Surrogate-model predictions

Task: estimate the ML-r²SCAN+rVV10 result for MgGeN$_2$(010) deposited on cubic ZnS(110).
Answer: work of separation W$_{sep}$ 0.74 J/m^2

Q: What does ML-r²SCAN+rVV10 give for TaBO$_4$(110) deposited on ScTaO$_4$(010)?
A: The work of separation W$_{sep}$ is 1.33 J/m^2.

Q: What does ML-r²SCAN+rVV10 give for CaMg$_2$N$_2$(0001) deposited on SrGa$_2$Te$_4$(010)?
A: The work of separation W$_{sep}$ is 0.62 J/m^2.

Task: estimate the ML-r²SCAN+rVV10 result for NiAl(110) deposited on SrIn$_2$O$_4$(100) (remark: this method failed a lab check: work of separation).
Answer: work of separation W$_{sep}$ 2.24 J/m^2

Q: What does ML-r²SCAN+rVV10 give for P-62m Pd2Ge(10-10) on I4/mcm TiSb2(101)?
A: The work of separation W$_{sep}$ is 2.15 J/m^2.

Task: estimate the ML-r²SCAN+rVV10 result for SrPd$_5$(10-10) deposited on Ta$_2$AlC(0001).
Answer: work of separation W$_{sep}$ 5 J/m^2

Q: What does ML-r²SCAN+rVV10 give for ErSb(100) deposited on Ta(110)?
A: The work of separation W$_{sep}$ is 2.51 J/m^2.

Q: What does ML-r²SCAN+rVV10 give for MgO(100) deposited on BaO$_2$(001)?
A: The work of separation W$_{sep}$ is 0.49 J/m^2.

Q: What does ML-r²SCAN+rVV10 give for K$_3$OI(100) deposited on MgWO$_4$(110)?
A: The work of separation W$_{sep}$ is 1.18 J/m^2.

Q: What does ML-r²SCAN+rVV10 give for HfRu(110) deposited on Cu$_3$Ge(100)?
A: The work of separation W$_{sep}$ is 3.56 J/m^2.

Q: What does ML-r²SCAN+rVV10 give for CuRhO$_2$(01-12) deposited on CuScO$_2$(10-10)?
A: The work of separation W$_{sep}$ is 1.51 J/m^2.

Q: What does ML-r²SCAN+rVV10 give for W$_2$C(010) deposited on WP$_2$(010)?
A: The work of separation W$_{sep}$ is 3.33 J/m^2.

Task: estimate the ML-r²SCAN+rVV10 result for Ti$_3$AlN(110) deposited on TlF(001) (remark: this method failed a lab check: work of separation).
Answer: work of separation W$_{sep}$ 2.42 J/m^2

Q: What does ML-r²SCAN+rVV10 give for P63/mmc NiSb(10-10) on I-42d AgGaS2(110) (remark: this method failed a lab check: work of separation)?
A: The work of separation W$_{sep}$ is 0.84 J/m^2.

Q: What does ML-r²SCAN+rVV10 give for Ta$_2$GaC(0001) deposited on TiAl$_3$(112)?
A: The work of separation W$_{sep}$ is 4.25 J/m^2.

Q: What does ML-r²SCAN+rVV10 give for Fm-3m PrH2(110) on F-43m InSb(110) (remark: this method failed a lab check: work of separation)?
A: The work of separation W$_{sep}$ is 1.12 J/m^2.

Q: What does ML-r²SCAN+rVV10 give for I4/mmm TaNi2(110) on F-43m BeTe(110) (remark: this method failed a lab check: work of separation)?
A: The work of separation W$_{sep}$ is 1.86 J/m^2.

Q: What does ML-r²SCAN+rVV10 give for Pb(100) deposited on YScO$_3$(100) (remark: this method failed a lab check: work of separation)?
A: The work of separation W$_{sep}$ is 0.6 J/m^2.

Q: What does ML-r²SCAN+rVV10 give for Ru$_4$Si$_3$(001) deposited on BaCu$_2$Se$_2$(100) (remark: this method failed a lab check: work of separation)?
A: The work of separation W$_{sep}$ is 2.55 J/m^2.

Task: estimate the ML-r²SCAN+rVV10 result for Ni$_3$Se$_2$(10-11) deposited on CdTe(100) (remark: this method failed a lab check: work of separation).
Answer: work of separation W$_{sep}$ 0.42 J/m^2

Q: What does ML-r²SCAN+rVV10 give for P63/mmc Os(0001) on I4/mmm TiAl3(112)?
A: The work of separation W$_{sep}$ is 4.44 J/m^2.

Q: What does ML-r²SCAN+rVV10 give for Pm-3m MgPd(100) on Fm-3m Cs2PbCl6(110) (remark: this method failed a lab check: work of separation)?
A: The work of separation W$_{sep}$ is 2.03 J/m^2.

Q: What does ML-r²SCAN+rVV10 give for Au(001) deposited on Mo$_2$C(111) (remark: this method has passed no lab check, and failed one on pairs that react)?
A: The work of separation W$_{sep}$ is 2.99 J/m^2.

Task: estimate the ML-r²SCAN+rVV10 result for WTe$_2$(001) deposited on BaCeO$_3$(001) (remark: this method failed a lab check: work of separation).
Answer: work of separation W$_{sep}$ 0.46 J/m^2